Learned estimates of DFT results for known or invented materials.

NaLiZn2As2 in I-42d, Zn on Li's site
functional: ML-r²SCAN with HSE06 band edges
remark: further charges may be stable
ε(+/0) − E_v: 1.09 eV

yttrium molybdate in Pba2, #32, chlorine atom occupying an oxygen lattice site (ClO)
functional: ML-HSE06
remark: further charges may be stable
ε(+/0) − E_v: 3.95 eV